Estimates, from a fitted model

Columns: ML-estimated band gap [eV]; ML-estimated thermal conductivity k [W/mK]
Ba8.007Ge2.043As0.4769Bi7.4721Se24, 0.8 0.41
EuMg2As2, 1.2 4.7
Nd2ZrO5, 4.7 2.8
Li2ZrWS6, 1.7 1.6
Mn2WO5, 2.9 2.6
Sb2SI2O, 1.9 0.9
Sr0.96Ba0.04BrF [P4/nmm], 6.9 1.4
CsAsO2, 4.0 1.3